compound & symmetry & method & result \\
\hline
In$_{6}$La & No. 63 & ML-r²SCAN & predicted band gap 0.00 eV \\
C11H9Br2NO5 & P-1 & ML-HSE06 & predicted band gap 3.35 eV \\
AlLiN$_{4}$SiW & No. 160 & ML-r²SCAN & formation energy -1.11 eV per atom \\
Hg in W at 700 K & - & ML-r²SCAN & free energy of segregation to grain boundaries -1.75 eV \\